* junction between Si₁₋ₓGeₓ (x = 0.0625) and MgS, pseudomorphic on Cd₀.₄₃₇₅Mg₀.₅₆₂₅S₀.₉₃₇₅Se₀.₀₆₂₅(110): ML-HSE06 + spin-orbit coupling (remark: this method failed a lab check) valence band lineup (Si₀.₉₃₇₅Ge₀.₀₆₂₅ measured from MgS) 2.3 eV
* junction between Zn₀.₂₅Cd₀.₅Mg₀.₂₅Se and Al₀.₇₅Ga₀.₂₅As₀.₃₇₅Sb₀.₆₂₅, pseudomorphic on InP(110): ML-HSE06 + spin-orbit coupling (remark: this method failed a lab check) valence band lineup (Zn₀.₂₅Cd₀.₅Mg₀.₂₅Se measured from Al₀.₇₅Ga₀.₂₅As₀.₃₇₅Sb₀.₆₂₅) -1.4 eV
* junction between InₓAl₁₋ₓP (x = 0.3125) and AlAs₁₋ₓSbₓ (x = 0.3125), pseudomorphic on GaAs(001): ML-HSE06 + spin-orbit coupling (remark: this method failed a lab check) valence band lineup (In₀.₃₁₂₅Al₀.₆₈₇₅P measured from AlAs₀.₆₈₇₅Sb₀.₃₁₂₅) -0.9 eV
* junction between GaAs and GaAs₁₋ₓPₓ (x = 0.1875), pseudomorphic on CdSe(001): ML-HSE06 + spin-orbit coupling (remark: this method failed a lab check) valence band lineup (GaAs measured from GaAs₀.₈₁₂₅P₀.₁₈₇₅) 0.0 eV
* junction between In₀.₃₁₂₅Al₀.₆₈₇₅As₀.₉₃₇₅P₀.₀₆₂₅ and AlₓGa₁₋ₓAs (x = 0.5), pseudomorphic on GaAs(001): ML-HSE06 + spin-orbit coupling (remark: this method failed a lab check) valence band lineup (In₀.₃₁₂₅Al₀.₆₈₇₅As₀.₉₃₇₅P₀.₀₆₂₅ measured from Al₀.₅Ga₀.₅As) 0.0 eV
* junction between InₓAl₁₋ₓAs (x = 0.1875) and Zn₀.₂₅Cd₀.₁₂₅Mg₀.₆₂₅Se, pseudomorphic on InP(110): ML-HSE06 + spin-orbit coupling (remark: this method failed a lab check) valence band lineup (In₀.₁₈₇₅Al₀.₈₁₂₅As measured from Zn₀.₂₅Cd₀.₁₂₅Mg₀.₆₂₅Se) 1.3 eV
* junction between AlP₁₋ₓSbₓ (x = 0.3125) and InₓAl₁₋ₓAs (x = 0.5), pseudomorphic on InP(001): ML-HSE06 + spin-orbit coupling (remark: this method failed a lab check) valence band lineup (AlP₀.₆₈₇₅Sb₀.₃₁₂₅ measured from In₀.₅Al₀.₅As) 0.2 eV
* junction between GaP₁₋ₓSbₓ (x = 0.0625) and InₓGa₁₋ₓP (x = 0.125), pseudomorphic on GaAs₀.₃₁₂₅Sb₀.₆₈₇₅(001): ML-HSE06 + spin-orbit coupling (remark: this method failed a lab check) valence band lineup (GaP₀.₉₃₇₅Sb₀.₀₆₂₅ measured from In₀.₁₂₅Ga₀.₈₇₅P) 0.1 eV
* GaAs/In0.9375Ga0.0625P on InP(001): ML-HSE06 + spin-orbit coupling (remark: this method failed a lab check) valence band lineup (GaAs measured from In₀.₉₃₇₅Ga₀.₀₆₂₅P) 0.6 eV
* junction between AlSb and InSb₁₋ₓPₓ (x = 0.5625), pseudomorphic on InP(001): ML-HSE06 + spin-orbit coupling (remark: this method failed a lab check) valence band lineup (AlSb measured from InSb₀.₄₃₇₅P₀.₅₆₂₅) 0.1 eV
* MgS/Hg0.5Zn0.5S0.3125Se0.6875 on GaAs(001): ML-HSE06 + spin-orbit coupling (remark: this method failed a lab check) valence band lineup (MgS measured from Hg₀.₅Zn₀.₅S₀.₃₁₂₅Se₀.₆₈₇₅) -1.8 eV
* In0.5Al0.5As0.6875Sb0.3125/In0.375Al0.625As0.875Sb0.125 on GaSb(001): ML-HSE06 + spin-orbit coupling (remark: this method failed a lab check) valence band lineup (In₀.₅Al₀.₅As₀.₆₈₇₅Sb₀.₃₁₂₅ measured from In₀.₃₇₅Al₀.₆₂₅As₀.₈₇₅Sb₀.₁₂₅) 0.1 eV
* junction between In₀.₄₃₇₅Al₀.₅₆₂₅As₀.₂₅Sb₀.₇₅ and AlₓGa₁₋ₓSb (x = 0.125), pseudomorphic on GaSb(001): ML-HSE06 + spin-orbit coupling (remark: this method failed a lab check) valence band lineup (In₀.₄₃₇₅Al₀.₅₆₂₅As₀.₂₅Sb₀.₇₅ measured from Al₀.₁₂₅Ga₀.₈₇₅Sb) -0.2 eV
* junction between AlₓGa₁₋ₓAs (x = 0.625) and Zn₀.₃₇₅Cd₀.₅Mg₀.₁₂₅S, pseudomorphic on MgS₀.₅Se₀.₃₇₅Te₀.₁₂₅(001): ML-HSE06 + spin-orbit coupling (remark: this method failed a lab check) valence band lineup (Al₀.₆₂₅Ga₀.₃₇₅As measured from Zn₀.₃₇₅Cd₀.₅Mg₀.₁₂₅S) 1.3 eV
* junction between InₓGa₁₋ₓAs (x = 0.25) and AlAs, pseudomorphic on InP(001): ML-HSE06 + spin-orbit coupling (remark: this method failed a lab check) valence band lineup (In₀.₂₅Ga₀.₇₅As measured from AlAs) 0.5 eV
* junction between InₓGa₁₋ₓSb (x = 0.5) and In₀.₆₂₅Al₀.₃₇₅As₀.₇₅Sb₀.₂₅, pseudomorphic on InAs₀.₇₅P₀.₂₅(001): ML-HSE06 + spin-orbit coupling (remark: this method failed a lab check) valence band lineup (In₀.₅Ga₀.₅Sb measured from In₀.₆₂₅Al₀.₃₇₅As₀.₇₅Sb₀.₂₅) 0.8 eV
* junction between Zn₀.₂₅Cd₀.₅Mg₀.₂₅Se and CdS₁₋ₓSeₓ (x = 0.3125), pseudomorphic on InP(110): ML-HSE06 + spin-orbit coupling (remark: this method failed a lab check) valence band lineup (Zn₀.₂₅Cd₀.₅Mg₀.₂₅Se measured from CdS₀.₆₈₇₅Se₀.₃₁₂₅) 0.1 eV
* In0.5625Ga0.4375As/InAs0.125P0.5Sb0.375 on InAs(001): ML-HSE06 + spin-orbit coupling (remark: this method failed a lab check) valence band lineup (In₀.₅₆₂₅Ga₀.₄₃₇₅As measured from InAs₀.₁₂₅P₀.₅Sb₀.₃₇₅) -0.1 eV
* In0.25Ga0.75As0.1875Sb0.8125/Al0.1875Ga0.8125Sb on Si0.5Ge0.5(110): ML-HSE06 + spin-orbit coupling (remark: this method failed a lab check) valence band lineup (In₀.₂₅Ga₀.₇₅As₀.₁₈₇₅Sb₀.₈₁₂₅ measured from Al₀.₁₈₇₅Ga₀.₈₁₂₅Sb) 0.1 eV
* junction between Al₀.₆₈₇₅Ga₀.₃₁₂₅P₀.₂₅Sb₀.₇₅ and Al₀.₉₃₇₅Ga₀.₀₆₂₅As₀.₈₇₅P₀.₁₂₅, pseudomorphic on Si₀.₇₅Ge₀.₂₅(110): ML-HSE06 + spin-orbit coupling (remark: this method failed a lab check) valence band lineup (Al₀.₆₈₇₅Ga₀.₃₁₂₅P₀.₂₅Sb₀.₇₅ measured from Al₀.₉₃₇₅Ga₀.₀₆₂₅As₀.₈₇₅P₀.₁₂₅) 1.2 eV
* junction between In₀.₉₃₇₅Ga₀.₀₆₂₅As₀.₈₇₅Sb₀.₁₂₅ and In₀.₈₁₂₅Al₀.₁₈₇₅As₀.₂₅P₀.₇₅, pseudomorphic on InP(001): ML-HSE06 + spin-orbit coupling (remark: this method failed a lab check) valence band lineup (In₀.₉₃₇₅Ga₀.₀₆₂₅As₀.₈₇₅Sb₀.₁₂₅ measured from In₀.₈₁₂₅Al₀.₁₈₇₅As₀.₂₅P₀.₇₅) 0.7 eV
* junction between AlₓGa₁₋ₓAs (x = 0.375) and In₀.₁₈₇₅Al₀.₆₂₅Ga₀.₁₈₇₅P, pseudomorphic on GaAs(110): ML-HSE06 + spin-orbit coupling (remark: this method failed a lab check) valence band lineup (Al₀.₃₇₅Ga₀.₆₂₅As measured from In₀.₁₈₇₅Al₀.₆₂₅Ga₀.₁₈₇₅P) 0.6 eV
* junction between InₓGa₁₋ₓP (x = 0.5) and AlAs₁₋ₓPₓ (x = 0.5625), pseudomorphic on GaAs(110): ML-HSE06 + spin-orbit coupling (remark: this method failed a lab check) valence band lineup (In₀.₅Ga₀.₅P measured from AlAs₀.₄₃₇₅P₀.₅₆₂₅) 0.3 eV
* junction between In₀.₂₅Al₀.₁₈₇₅Ga₀.₅₆₂₅As and In₀.₁₈₇₅Al₀.₅₆₂₅Ga₀.₂₅As, pseudomorphic on GaAs(001): ML-HSE06 + spin-orbit coupling (remark: this method failed a lab check) valence band lineup (In₀.₂₅Al₀.₁₈₇₅Ga₀.₅₆₂₅As measured from In₀.₁₈₇₅Al₀.₅₆₂₅Ga₀.₂₅As) 0.2 eV
* junction between In₀.₃₇₅Al₀.₆₂₅As₀.₆₈₇₅P₀.₃₁₂₅ and AlₓGa₁₋ₓAs (x = 0.3125), pseudomorphic on In₀.₂₅Ga₀.₇₅As(001): ML-HSE06 + spin-orbit coupling (remark: this method failed a lab check) valence band lineup (In₀.₃₇₅Al₀.₆₂₅As₀.₆₈₇₅P₀.₃₁₂₅ measured from Al₀.₃₁₂₅Ga₀.₆₈₇₅As) -0.3 eV
* junction between InAs₁₋ₓPₓ (x = 0.5625) and In₀.₁₈₇₅Ga₀.₈₁₂₅As₀.₆₂₅P₀.₃₇₅, pseudomorphic on InP(001): ML-HSE06 + spin-orbit coupling (remark: this method failed a lab check) valence band lineup (InAs₀.₄₃₇₅P₀.₅₆₂₅ measured from In₀.₁₈₇₅Ga₀.₈₁₂₅As₀.₆₂₅P₀.₃₇₅) -0.2 eV
* junction between Hg₀.₆₂₅Zn₀.₃₇₅S₀.₈₁₂₅Te₀.₁₈₇₅ and ZnTe, pseudomorphic on InP(001): ML-HSE06 + spin-orbit coupling (remark: this method failed a lab check) valence band lineup (Hg₀.₆₂₅Zn₀.₃₇₅S₀.₈₁₂₅Te₀.₁₈₇₅ measured from ZnTe) -0.6 eV
* junction between Zn₀.₆₂₅Mg₀.₃₇₅S₀.₉₃₇₅Te₀.₀₆₂₅ and HgₓMg₁₋ₓS (x = 0.0625), pseudomorphic on GaAs(001): ML-HSE06 + spin-orbit coupling (remark: this method failed a lab check) valence band lineup (Zn₀.₆₂₅Mg₀.₃₇₅S₀.₉₃₇₅Te₀.₀₆₂₅ measured from Hg₀.₀₆₂₅Mg₀.₉₃₇₅S) 0.9 eV
* junction between Ge₁₋ₓSnₓ (x = 0.03125) and Ge, pseudomorphic on Si₀.₉₃₇₅Sn₀.₀₆₂₅(110): ML-HSE06 + spin-orbit coupling (remark: this method failed a lab check) valence band lineup (Ge₀.₉₆₈₇₅Sn₀.₀₃₁₂₅ measured from Ge) 0.1 eV
* junction between GaAs₁₋ₓPₓ (x = 0.0625) and AlAs, pseudomorphic on GaSb(001): ML-HSE06 + spin-orbit coupling (remark: this method failed a lab check) valence band lineup (GaAs₀.₉₃₇₅P₀.₀₆₂₅ measured from AlAs) 0.5 eV
* Al0.6875Ga0.3125Sb/Zn0.1875Cd0.8125Se on Zn0.375Cd0.625Se(001): ML-HSE06 + spin-orbit coupling (remark: this method failed a lab check) valence band lineup (Al₀.₆₈₇₅Ga₀.₃₁₂₅Sb measured from Zn₀.₁₈₇₅Cd₀.₈₁₂₅Se) 1.4 eV
* junction between In₀.₀₆₂₅Al₀.₆₈₇₅Ga₀.₂₅As₀.₁₈₇₅Sb₀.₈₁₂₅ and GaSb, pseudomorphic on InAs(110): ML-HSE06 + spin-orbit coupling (remark: this method failed a lab check) valence band lineup (In₀.₀₆₂₅Al₀.₆₈₇₅Ga₀.₂₅As₀.₁₈₇₅Sb₀.₈₁₂₅ measured from GaSb) -0.4 eV